Machine-learning estimates, not calculations

{"compound": "3C-SiC", "space_group": "F-43m", "system": "P_Si substitution paired with a sulfur atom occupying a carbon site", "method": "surrogate HSE06", "binding energy of the complex formed via P_Si(+1) + S_C(+2) + e⁻ → P_Si–S_C(+2) [eV]": -0.81}